Compound  Space group  Theory  Result
HfNbAu6  C2/m, #12  ML-r²SCAN  free-carrier plasma frequency 3.85 eV
NiRh5(21-31) surface  P6/mmm, #191  ML-r²SCAN  workfunction 4.99 eV